# Approximate values from a learned model for real and hypothetical materials (not simulated directly)

| Compound | Theory | Remark | Electron barrier [eV] |
|---|---|---|---|
| film of CsCl-type PrHg (100) on cubic BaSnO3 (100), fit 3 | ML-r2SCAN+rVV10 with HSE06 band edges | this method failed a lab check; 4f levels left out | -0.96 |
| film of B2 YAg (110) on cubic PbSe (100) | ML-r2SCAN+rVV10 with HSE06 band edges | this method failed a lab check | -0.20 |
| film of β′-NbRu (101) on matlockite-type PbBrF (001) | ML-r2SCAN+rVV10 with HSE06 band edges | this method failed a lab check | 0.39 |
| film of cubic FeNi3 (100) on ferroelectric orthorhombic HfO2 (210) | ML-r2SCAN+rVV10 with HSE06 band edges | this method failed a lab check | 2.25 |